Neural-network predictions (not simulated directly):

According to ML-r²SCAN with HSE06 band edges, S vacancy in MgS2 [Pnnm] (in the growth that favours it most) (remark: further charges may be stable) has a defect formation energy E^f for a mid-gap Fermi level of 1.14 eV.
At the ML-r²SCAN with HSE06 band edges level, O vacancy in Mg2SnO4 [Pnma] (in the growth that favours it most) (remark: further charges may be stable) shows a defect formation energy E^f for a mid-gap Fermi level of 0.90 eV.